Estimates for ideal, clean interfaces

{"formula": "Fe2O3 (01-12) [R-3c]/RhF3 (01-12) [R-3c] junction", "xc": "surrogate r²SCAN+rVV10", "interface separation energy [J/m2]": 1.67}
{"formula": "InP (110) [F-43m]/LaNbO4 (010) [C2/c] junction", "xc": "surrogate r²SCAN+rVV10", "interface separation energy [J/m2]": 0.42}
{"formula": "Al (100) [Fm-3m]/AgAlS2 (110) [I-42d] junction", "xc": "surrogate r²SCAN+rVV10", "remark": "this method failed a lab check: work of separation", "interface separation energy [J/m2]": 0.75}
{"formula": "Ir (111) [Fm-3m]/Y2C3 (110) [I-43d] junction", "xc": "surrogate r²SCAN+rVV10", "interface separation energy [J/m2]": 3.5}
{"formula": "ThSe (100) [Fm-3m]/RbSmO2 (0001) [R-3m] junction", "xc": "surrogate r²SCAN+rVV10", "remark": "this method failed a lab check: work of separation", "interface separation energy [J/m2]": 0.2}
{"formula": "Fm-3m ZrC(100) on Im-3m Ta(111)", "xc": "surrogate r²SCAN+rVV10", "interface separation energy [J/m2]": 3.52}
{"formula": "MnPt (001) [P4/mmm]/CoPt (100) [P4/mmm] junction", "xc": "surrogate r²SCAN+rVV10", "interface separation energy [J/m2]": 4.58}
{"formula": "NbSb2 (10-1) [C2/m]/CoPt (100) [P4/mmm] junction", "xc": "surrogate r²SCAN+rVV10", "interface separation energy [J/m2]": 3.03}
{"formula": "Ga (001) [Cmce]/LaZn (110) [Pm-3m] junction", "xc": "surrogate r²SCAN+rVV10", "interface separation energy [J/m2]": 2.21}
{"formula": "Al (001) in contact with fluorite-type BaF2 (111)", "xc": "surrogate r²SCAN+rVV10", "remark": "this method failed a lab check: a work of adhesion's change between two substrates", "work of interfacial separation per unit area [J/m2]": 0.49}
{"formula": "P63/mmc Tb(10-10) on Fm-3m RbH(100)", "xc": "surrogate r²SCAN+rVV10", "remark": "this method failed a lab check: work of separation", "interface separation energy [J/m2]": 0.59}
{"formula": "Ni (100) [Fm-3m]/Ta2N (11-2-1) [P-31m] junction", "xc": "surrogate r²SCAN+rVV10", "interface separation energy [J/m2]": 4.73}
{"formula": "Ba3P4 (010) [Fdd2]/SrTiO3 (100) [Pm-3m] junction", "xc": "surrogate r²SCAN+rVV10", "interface separation energy [J/m2]": 1}
{"formula": "Fm-3m TbAs(100) on Pbam PbZrO3(001)", "xc": "surrogate r²SCAN+rVV10", "remark": "this method failed a lab check: work of separation", "interface separation energy [J/m2]": 1.7}
{"formula": "TiGe2 (001) [Fddd]/AuSn (10-10) [P6_3/mmc] junction", "xc": "surrogate r²SCAN+rVV10", "interface separation energy [J/m2]": 1.4}
{"formula": "Zr3AlN (001) [Cmcm]/BiInO3 (100) [Pna2_1] junction", "xc": "surrogate r²SCAN+rVV10", "remark": "this method failed a lab check: work of separation", "interface separation energy [J/m2]": 3.91}